These calculated values have been blurred a little, so none is exact

{"formula": "alpha-Al2O3", "sg": "R-3c", "case": "La on Al's site next to Ti on Al's site", "xc": "approximate DFT-HSE06", "transition level ε(+/0) measured from the VBM [eV]": 4.19}
{"formula": "monoclinic ZrO2", "sg": "No. 14", "case": "(Ga_{Zr} + Nb_{Zr}) complex", "xc": "approximate DFT-HSE06", "transition level ε(+/0) measured from the VBM [eV]": 0.66}